Surrogate-model predictions

{"formula": "4H-SiC", "sg": "P63mc", "case": "Mg on Si's site next to interstitial N", "xc": "ML-estimated hybrid DFT (HSE06)", "binding energy (positive if they attract) (Mg_Si(0) + N_i(+1) → Mg_Si–N_i(+1)) [eV]": 2}